Surrogate-model predictions

Q: What does estimated r2SCAN+rVV10 give for W(110) on B-ended MoB2(0001) (rhombohedral MoB2 structure) (remark: this method has passed no lab check, and failed one on pairs that react)?
A: The work of separation is 5.23 J/m².

Task: estimate the estimated r2SCAN+rVV10 result for Sn(100) on PbWO4(101) (scheelite structure) (remark: this method failed a lab check: a work of adhesion's change between two substrates).
Answer: work of separation 0.37 J/m²

Q: What does estimated r2SCAN+rVV10 give for tetragonal TiSb2(101) on top of tetragonal Ta3B2(110)?
A: The work of separation is 3.52 J/m².

Q: What does estimated r2SCAN+rVV10 give for cubic CoSi2(110) on top of orthorhombic BaAg2(112)?
A: The work of separation is 2.05 J/m².

Q: What does estimated r2SCAN+rVV10 give for Pm-3m ScPd3(110) on P6322 Ni3N(0001)?
A: The work of separation is 3.5 J/m².

Task: estimate the estimated r2SCAN+rVV10 result for tetragonal CrO2(110) on top of hexagonal CdSe(10-10) (remark: this method failed a lab check: work of separation).
Answer: work of separation 0.71 J/m²

Q: What does estimated r2SCAN+rVV10 give for cubic Pd3Sn(110) on top of tetragonal Pd4S(100)?
A: The work of separation is 3.08 J/m².

Task: estimate the estimated r2SCAN+rVV10 result for cubic Fe(100) on top of cubic Cu3NbS4(100) (remark: this method failed a lab check: work of separation).
Answer: work of separation 1.88 J/m²